Machine-learning estimates, not calculations

According to surrogate r2SCAN+rVV10, Pm-3m ScAl3(111) on P-3m1 CaCd2As2(0001) (remark: this method failed a lab check: work of separation) has a work of separation of 1.13 J/m².
At the surrogate r2SCAN+rVV10 level, triclinic CaGe2O5 (010) with an orthorhombic dimolybdenum carbide (010) overlayer (remark: this method failed a lab check: work of separation) shows a work of separation of 1.49 J/m².
According to surrogate r2SCAN+rVV10, F-43m CdSe(100) on I41/amd ZrSiO4(110) has a work of separation of 0.37 J/m².
According to surrogate r2SCAN+rVV10, cubic silicon (110) with a tetragonal Pd4Se (100) overlayer (remark: this method failed a lab check: work of separation) has a work of separation of 4.01 J/m².
At the surrogate r2SCAN+rVV10 level, I4/mcm Ta5Si3(110) on Pnnm CrB4(001) shows a work of separation of 4.59 J/m².
According to surrogate r2SCAN+rVV10, bcc molybdenum (100) with a cubic yttrium phosphide (100) overlayer has a work of separation of 2.71 J/m².
According to surrogate r2SCAN+rVV10, cubic cobalt monosilicide (110) with a tetragonal CoGa3 (100) overlayer has a work of separation of 2.97 J/m².
At the surrogate r2SCAN+rVV10 level, cubic lanthanum tristannide (110) with a cubic titanium nitride (100) overlayer shows a work of separation of 0.96 J/m².